crystalline Nb3In on amorphous ZrO2 | ML-r²SCAN (remark: a learned potential made the glass) | rigid work of separation 2.68 J/m2